Predictions of a model fitted to DFT for materials that may not exist (not simulated directly):

- NaHg2O2Cl in No. 180: ML-r2SCAN modulus of rigidity (G) 12 GPa
- BaPdPtAg3 in No. 42: ML-r2SCAN E_form -0.3 eV/atom
- Th3BeAl2Ga6 in No. 229: ML-r2SCAN E_form -0.4 eV/atom
- glassy P-Y-Si-Al-O (cation ratio P:Y:Si:Al = 29:25:25:21): ML-r2SCAN (remark: a learned potential made the glass) ε(0) 7.4
- Cs3BS3 in No. 167, (01-12)-oriented surface: ML-r²SCAN+rVV10 valence band maximum below the vacuum level 3.5 eV
- monolayer WS2 on NiSi2(110): ML-r²SCAN+rVV10 unrelaxed separation energy per unit area 0.4 J m⁻²
- Mg6VO8 in No. 225, (111)-oriented surface: ML-r2SCAN valence band maximum below the vacuum level 3.5 eV
- Ni5PtMo2 in No. 115, neutral missing molybdenum atom, Mo-rich regime: ML-r2SCAN formation enthalpy 1.6 eV
- 1L Bi2Te3/Ag (100): ML-r²SCAN+rVV10 with HSE06 band edges (remark: this method failed a lab check) electron barrier height -0.8 eV
- Ga3Zn in No. 221: ML-r²SCAN, from the Fermi surface mean plasma energy ħω_p 9.9 eV
- C2/m TiO (20-1) on top of I4/mcm Cr5B3 (001): ML-r²SCAN+rVV10 (remark: this method failed a lab check) ideal work of separation 4.3 J m⁻²
- I4/mcm CoSn2(100) on Fddd Sc2Te3(001): ML-r²SCAN+rVV10 (remark: this method failed a lab check) ideal work of separation 0.6 J m⁻²
- film of Mg (0001) on Zr-terminated ZrB2 (0001) (aluminium diboride structure): ML-r²SCAN+rVV10 (remark: this method failed a lab check) ideal work of separation 2.5 J m⁻²
- Au in Fm-3m, dilute La solute: ML-r2SCAN enthalpy of solution from the pure element -2.2 eV
- Si14H8F6N2 in P21/c: ML-r²SCAN+rVV10 m_e* 0.9 m₀
- Lu3Pt deposited on ZrO2: ML-r2SCAN (remark: a learned potential made the glass) unrelaxed interfacial separation energy per unit area 4.4 J m⁻²
- CeAgNSe in P4/nmm, Se and N on each other's sites, charge: 0: ML-r2SCAN defect formation energy E_form of a closely spaced antisite pair 4.8 eV
- amorphous Sb71Ta29 oxynitride with 6% N: ML-r2SCAN (remark: a learned potential made the glass) energy of formation (E_form) -2.0 eV/atom
- CsNpNbTeS6 in No. 5: ML-HSE06 estimated energy band gap 1.6 eV
- Ru (elemental ruthenium) in No. 194, isolated Sr solute atom: ML-r2SCAN enthalpy of solution from the pure element 4.8 eV
- P-6m2 WC (11-20) on top of Pbam PbZrO3 (100): ML-r²SCAN+rVV10 (remark: this method failed a lab check) ideal work of separation 1.5 J m⁻²
- Fm-3m BaTe (100) with a Pm-3m RbHgF3 (100) overlayer: ML-r²SCAN+rVV10 with HSE06 band edges valence band offset ΔE_v (positive if lower in BaTe) -1.9 eV
- SrSn in No. 63, neutral missing strontium atom, Sr-rich regime: ML-r2SCAN formation enthalpy 2.2 eV
- CeIrLa in No. 62, neutral missing lanthanum atom, La-rich regime: ML-r2SCAN formation enthalpy 2.3 eV
- InRh3O6 in Cmmm: ML-r2SCAN bulk modulus B 228 GPa
- CuCd2(TaO4)2 in P-1, (001) surface: ML-r2SCAN specific surface energy 0.8 J m⁻²
- BiFeSe3 in R-3, at 300 K: ML-r²SCAN+rVV10 lattice thermal conductivity κ_pure of isotopically pure material 1.5 W m⁻¹ K⁻¹
- HfK3As2 in No. 107: ML-r2SCAN E_form -0.6 eV/atom
- Mo3Ba deposited on Al2O3, interfacial oxygen 4.5 nm⁻²: ML-r2SCAN (remark: a learned potential made the glass) unrelaxed interfacial separation energy per unit area 2.0 J m⁻²
- Hf2Ir5Ta2Ga in C2: ML-r²SCAN, quasi-harmonic to first order α_V/3 at 300 K (r2SCAN) 7 10⁻⁶/K
- Y4TiO4Se4 in C2/m, (010) surface, from the bulk band edges: ML-r2SCAN valence band maximum below the vacuum level 5.6 eV
- Ti3Li3N in No. 227, (100)-oriented surface: ML-r²SCAN+rVV10 specific surface energy 1.4 J m⁻²